# Neural-network predictions for materials that may not exist (not first-principles results)

[ML-r2SCAN+rVV10 with HSE06 band edges] LaAlO3(0001) (R-3c)/MoSe2(0001) (P63/mmc) interface: VBM of LaAlO3 relative to MoSe2 = -1.96 eV
[ML-r2SCAN+rVV10 with HSE06 band edges] Fm-3m GeTe(110) on P-3m1 SrMg2As2(0001), fit 2: VBM of GeTe relative to SrMg2As2 = 0.44 eV
[ML-r2SCAN+rVV10 with HSE06 band edges] BaCl2(001) (Pnma)/Ca2Sn(100) (Pnma) interface: VBM of BaCl2 relative to Ca2Sn = -5.36 eV
[ML-r2SCAN+rVV10 with HSE06 band edges] ZnAl2O4(111) (Fd-3m)/InP(110) (F-43m) interface: VBM of ZnAl2O4 relative to InP = -2.15 eV
[ML-r2SCAN+rVV10 with HSE06 band edges] BaS3(100) (P-421m)/BP(100) (F-43m) interface, coincidence cell 2: VBM of BaS3 relative to BP = -0.24 eV
[ML-r2SCAN+rVV10 with HSE06 band edges] Sc2Se3(001) (Fddd)/C(111) (Fd-3m) interface, coincidence cell 2: VBM of Sc2Se3 relative to C = 0.75 eV
[ML-r2SCAN+rVV10 with HSE06 band edges] ZnP2(001) (P43212)/ZrMo2O8(001) (C2/c) interface: VBM of ZnP2 relative to ZrMo2O8 = 3.24 eV
[ML-r2SCAN+rVV10 with HSE06 band edges] InSe(0001) (R3m)/WSe2(0001) (P63/mmc) interface: VBM of InSe relative to WSe2 = -0.54 eV
[ML-r2SCAN+rVV10 with HSE06 band edges] AlInP2(100) (P-4m2) [zincblende (110)]/BaSnO3(100) (Pm-3m) interface: VBM of AlInP2 relative to BaSnO3 = 2.27 eV
[ML-r2SCAN+rVV10 with HSE06 band edges] Ta3N5(110) (Cmcm)/HfSe2(0001) (P-3m1) interface: VBM of Ta3N5 relative to HfSe2 = -0.05 eV
[ML-r2SCAN+rVV10 with HSE06 band edges] SrAu2O4(110) (I41/a)/Ag2GeS3(110) (Cmc21) interface: VBM of SrAu2O4 relative to Ag2GeS3 = -1.04 eV
[ML-r2SCAN+rVV10 with HSE06 band edges] Ba3P4(110) (Fdd2)/AlAs(110) (F-43m) interface: VBM of Ba3P4 relative to AlAs = 0.72 eV
[ML-r2SCAN+rVV10 with HSE06 band edges] Ba2ZnO3(001) (C2/c)/BaHBr(101) (P4/nmm) interface: VBM of Ba2ZnO3 relative to BaHBr = -0.13 eV
[ML-r2SCAN+rVV10 with HSE06 band edges] Pnnm CaCl2(100) on Pnma CaSc2O4(001): VBM of CaCl2 relative to CaSc2O4 = -0.62 eV
[ML-r2SCAN+rVV10 with HSE06 band edges] InSe(0001) (P-6m2)/SrZn2As2(0001) (P-3m1) interface: VBM of InSe relative to SrZn2As2 = -1.23 eV
[ML-r2SCAN+rVV10 with HSE06 band edges] Al2O3(100) (C2/m)/LiI(100) (Fm-3m) interface: VBM of Al2O3 relative to LiI = -2.24 eV